Estimated by a model fitted to DFT

I4/mmm WSi2(110) on P63/mmc MoSe2(0001); estimated r2SCAN+rVV10 (remark: this method failed a lab check: work of separation); interface separation energy 0.7 J m-2
Fm-3m La(111) on Fm-3m LaSb(100); estimated r2SCAN+rVV10; interface separation energy 1.49 J m-2
film of Pd<sub>2</sub>Ge (11-21) on ScSi (001); estimated r2SCAN+rVV10; interface separation energy 2.94 J m-2
Pm-3m VIr3(100) on Fd-3m HfW2(111); estimated r2SCAN+rVV10; interface separation energy 6.44 J m-2
I4/mcm TiSb2(110) on C2/m Ga2O3(100); estimated r2SCAN+rVV10 (remark: this method failed a lab check: work of separation); interface separation energy 0.43 J m-2
film of LaGaO<sub>3</sub> (100) on WS<sub>2</sub> (0001); estimated r2SCAN+rVV10; interface separation energy 0.39 J m-2
Pnma SnSe(100) on Cmcm AgCuS(001); estimated r2SCAN+rVV10; interface separation energy 0.5 J m-2
Pm-3m AuZn(111) on Pm-3m NbRh3(110); estimated r2SCAN+rVV10; interface separation energy 3.9 J m-2
Pm-3m CoAl(110) on P4/mmm NbIr(100); estimated r2SCAN+rVV10; interface separation energy 5.04 J m-2
P-6m2 LiPd(10-10) on P-31c Ti6O(0001); estimated r2SCAN+rVV10; interface separation energy 4.17 J m-2
film of Ga (001) on KSmS<sub>2</sub> (10-11); estimated r2SCAN+rVV10 (remark: this method failed a lab check: work of separation); interface separation energy 0.53 J m-2
R-3m LiPb(10-11) on I-4 ZnAl2Se4(001); estimated r2SCAN+rVV10 (remark: this method failed a lab check: work of separation); interface separation energy 1.32 J m-2
film of HfB<sub>2</sub> (11-20) on Rb<sub>2</sub>SnCl<sub>6</sub> (100); estimated r2SCAN+rVV10 (remark: this method failed a lab check: work of separation); interface separation energy 0.53 J m-2
film of TiAl<sub>3</sub> (101) on YCuS<sub>2</sub> (100); estimated r2SCAN+rVV10 (remark: this method failed a lab check: work of separation); interface separation energy 1.39 J m-2
I4/mmm HfH2(101) on Pmc21 ScAlN2(100) [wurtzite (11-20)]; estimated r2SCAN+rVV10 (remark: this method failed a lab check: work of separation); interface separation energy 2 J m-2
film of PtIn<sub>2</sub> (111) on LuIr<sub>2</sub> (111); estimated r2SCAN+rVV10; interface separation energy 2.48 J m-2
film of ZrSiS (001) on Pt (100); estimated r2SCAN+rVV10; interface separation energy 2.14 J m-2
Imm2 Cu2SnTe3(010) on P4/mmm NbIr(110); estimated r2SCAN+rVV10; interface separation energy 2.42 J m-2
film of Lu (0001) on LaTe (100); estimated r2SCAN+rVV10; interface separation energy 1.49 J m-2
film of Ta<sub>2</sub>B (101) on Cu (110); estimated r2SCAN+rVV10; interface separation energy 4.04 J m-2
Pm-3n Nb3Ge(111) on Fm-3m Na2Se(111); estimated r2SCAN+rVV10 (remark: this method failed a lab check: work of separation); interface separation energy 0.95 J m-2
film of Y<sub>2</sub>BiO<sub>2</sub> (001) on FePt (001); estimated r2SCAN+rVV10; interface separation energy 3.23 J m-2
Pm-3m ScRh3(110) on Pm-3m TmTl(110); estimated r2SCAN+rVV10; interface separation energy 4.01 J m-2
P4132 Ta3Al2C(100) on I4/m Nb5Se4(100); estimated r2SCAN+rVV10; interface separation energy 1.68 J m-2
film of tetragonal BaTiO<sub>3</sub> (210) on BaAgP (0001); estimated r2SCAN+rVV10; interface separation energy 1.05 J m-2
film of Ta (110) on Fe (100); estimated r2SCAN+rVV10; interface separation energy 5.07 J m-2
film of TmNiSb (110) on Sr<sub>2</sub>SnS<sub>4</sub> (100); estimated r2SCAN+rVV10; interface separation energy 1.13 J m-2
film of Pb (100) on ZnGeP<sub>2</sub> (100); estimated r2SCAN+rVV10 (remark: this method failed a lab check: work of separation); interface separation energy 0.77 J m-2
film of Pt<sub>2</sub>B (0001) on Mn<sub>2</sub>Au (103); estimated r2SCAN+rVV10; interface separation energy 3.57 J m-2
film of BiCuS<sub>2</sub> (001) on Cu<sub>2</sub>CdSiTe<sub>4</sub> (001); estimated r2SCAN+rVV10; interface separation energy 0.45 J m-2
film of triclinic HfZrO<sub>4</sub> (001) [baddeleyite (001)] on Ba<sub>2</sub>OTe (001); estimated r2SCAN+rVV10; interface separation energy 0.88 J m-2
film of Cu (111) on TbHg (111); estimated r2SCAN+rVV10; interface separation energy 2.38 J m-2